Compound; Space group; Theory; Formation enthalpy [eV atom⁻¹]
MnSrGeO₅; Cmce, #64; ML-r²SCAN+U; -2.31
IrRh₂Mg₈; C2/m, #12; ML-DFT (r2SCAN); -0.32
Ti3MoIr2; P4/mmm; ML-DFT (r2SCAN); -0.73
Cd₂V₉B₁₆; P6̄m2, #187; ML-DFT (r2SCAN); -0.70
Mg₃Ga₃Si₂GePt₃; Pmmm, #47; ML-DFT (r2SCAN); -0.55
Ag₂Ti; I4₁/amd, #141; ML-DFT (r2SCAN); 0.04
Ga₃TlO₆; Pna2₁, #33; ML-r²SCAN+rVV10; -1.77
Al₃Cd₂Ag₃; P3m1, #156; ML-DFT (r2SCAN); 0.02
ZnMg₂N₂; P3m1, #156; ML-r²SCANh; -0.58
Cd₃O₆S; P1̄, #2; ML-DFT (r2SCAN); -1.43
MnRu; Fd3̄m, #227; ML-DFT (PBEsol); 0.12
GaRh₂Y₄; R3̄m, #166; ML-DFT (PBEsol); -0.64
RhFeN; Cm, #8; ML-DFT (r2SCAN); -0.01
Ta₂IrLuO₈; Cmm2, #35; ML-hybrid DFT (HSE06); -2.63
GaNiMg₂; P6₃/mmc, #194; ML-DFT (r2SCAN); -0.26
Bi3SbTe6; R-3m; ML-r²SCAN+rVV10; -0.22